Surrogate-model predictions

formula; symmetry; system; functional; result
cubic CdTe (cadmium telluride); F4̄3m; migration of the Ti interstitial, zinc-blende, 3+ charge state; estimated r2SCAN; migration barrier 1.12 eV
diamond cubic silicon; Fd3̄m; Naᵢ–Naᵢ complex; ML-HSE06; binding energy (positive if they attract) (Na_i(+1) + Na_i(+1) + 2 e⁻ → Na_i–Na_i(0)) -0.03 eV
baddeleyite-type hafnium oxide; -; B_Hf–Al_Hf complex; ML-predicted HSE06; binding energy (positive if they attract) (Al_Hf(+1) + B_Hf(+1) → Al_Hf–B_Hf(+2)) 1.57 eV
diamond-cubic Ge; Fd-3m; Mg on Ge's site next to a vacancy of Ge; ML-estimated HSE06; binding energy (positive if they attract) (Mg_Ge(-2) + v_Ge(0) + 2 h⁺ → Mg_Ge–v_Ge(0)) 1.73 eV